magnesium metastannate (MgSnO3) [R3c], Mg-on-Sn antisite (MgSn), in the growth that favours it most by ML-r²SCAN with HSE06 band edges (remark: further charges may be stable) → formation energy with Fermi level in mid gap 2.8 eV
C4H4O4Pb [P21/c], Pb on C's site, in the growth that favours it most by ML-r²SCAN with HSE06 band edges (remark: further charges may be stable) → formation energy with Fermi level in mid gap 2.1 eV
NaTl2PaTe4 [P2/m], Mg on the Tl site (MgTl) by an ML model of the study of a defect (r²SCAN, against HSE06's band edges) (remark: further charges may be stable) → defect's formation energy in mid-gap, under the growth that favours it 0.7 eV
SnLaSbTe [R3m], Sb vacancy (VSb), in the growth that favours it most by ML-r²SCAN+rVV10 with HSE06 band edges (remark: further charges may be stable) → formation energy with Fermi level in mid gap 1.3 eV
Cu2In2Se3S [C2], Pr on Cu's site, in the growth that favours it most by ML-r²SCAN with HSE06 band edges (remark: further charges may be stable) → formation energy with Fermi level in mid gap 2.1 eV
Ge3N4 [P31c], Al on Ge's site, in the growth that favours it most by ML-r²SCAN with HSE06 band edges (remark: further charges may be stable) → formation energy with Fermi level in mid gap 0.6 eV
zirconia (ZrO2) [Pbca], N on the O site (NO), in the growth that favours it most by ML-r²SCAN with HSE06 band edges (remark: further charges may be stable) → formation energy with Fermi level in mid gap 1.6 eV
Fr2S2 [Immm], Se in an interstitial position (Se_i) by an ML model of the study of a defect (r²SCAN+rVV10, against HSE06's band edges) (remark: further charges may be stable) → defect's formation energy in mid-gap, under the growth that favours it 1.0 eV
La2YScS6 [P21/c], La vacancy (VLa), in the growth that favours it most by ML-r²SCAN+rVV10 with HSE06 band edges (remark: further charges may be stable) → formation energy with Fermi level in mid gap 1.4 eV
Na2SiO2(OH)2·4H2O [P-1], Mg on the Na site (MgNa), in the growth that favours it most by ML-r²SCAN+rVV10 with HSE06 band edges (remark: further charges may be stable) → formation energy with Fermi level in mid gap 1.2 eV
ordered Ga0.25Al0.75P [P-43m], Cd on the Al site (CdAl) by an ML model of the study of a defect (r²SCAN, against HSE06's band edges) (remark: further charges may be stable) → defect's formation energy in mid-gap, under the growth that favours it 0.7 eV
CeFe4P12 [Im-3], N on the P site (NP), in the growth that favours it most by ML-r²SCAN with HSE06 band edges (remark: further charges may be stable) → formation energy with Fermi level in mid gap 3.2 eV
Ac4Br9F3 [R-3m], interstitial Br, in the growth that favours it most by ML-r²SCAN+rVV10 with HSE06 band edges (remark: further charges may be stable) → formation energy with Fermi level in mid gap 1.7 eV
Y3IrO6 [R-3], Ag in an interstitial position (Ag_i) by an ML model of the study of a defect (r²SCAN, against HSE06's band edges) (remark: further charges may be stable) → defect's formation energy in mid-gap, under the growth that favours it 3.2 eV
zinc metaarsenite (ZnAs2O4) [P21/c], Li on the Zn site (LiZn), in the growth that favours it most by ML-r²SCAN+rVV10 with HSE06 band edges (remark: further charges may be stable) → formation energy with Fermi level in mid gap 0.5 eV
Pb2Pa2O7 [Cmmm], Na in an interstitial position (Na_i) by an ML model of the study of a defect (r²SCAN, against HSE06's band edges) (remark: further charges may be stable) → defect's formation energy in mid-gap, under the growth that favours it 0.8 eV
Sr2YAsO6 [P21/c], Sr-on-Y antisite (SrY), in the growth that favours it most by ML-r²SCAN with HSE06 band edges (remark: further charges may be stable) → formation energy with Fermi level in mid gap -0.3 eV
InP [F-43m], Pr on In's site by an ML model of the study of a defect (r²SCAN, against HSE06's band edges, with one trapped carrier's self-interaction removed) (remark: further charges may be stable) → defect's formation energy in mid-gap, under the growth that favours it 2.0 eV
Ca4O(SeO3)Se2 [Pm], H in an interstitial position (H_i), in the growth that favours it most by ML-r²SCAN with HSE06 band edges (remark: further charges may be stable) → formation energy with Fermi level in mid gap 0.9 eV
Sr2CaBi2 [Cmc21], native Bi interstitial (Bi_i), in the growth that favours it most by ML-r²SCAN+rVV10 with HSE06 band edges (remark: further charges may be stable) → formation energy with Fermi level in mid gap 1.7 eV
YZnAsO [P4/nmm], Li on Zn's site, in the growth that favours it most by ML-r²SCAN with HSE06 band edges (remark: further charges may be stable) → formation energy with Fermi level in mid gap -0.6 eV
CaBi2B4O10 [P21/c], Bi-on-Ca antisite (BiCa), in the growth that favours it most by ML-r²SCAN with HSE06 band edges (remark: further charges may be stable) → formation energy with Fermi level in mid gap 0.1 eV
CdZnTe2 [P3m1], Li on Zn's site, in the growth that favours it most by ML-r²SCAN+rVV10 with HSE06 band edges (remark: further charges may be stable) → formation energy with Fermi level in mid gap -0.2 eV
GeP [C2/m], interstitial C by an ML model of the study of a defect (r²SCAN+rVV10, against HSE06's band edges) (remark: further charges may be stable) → defect's formation energy in mid-gap, under the growth that favours it 3.3 eV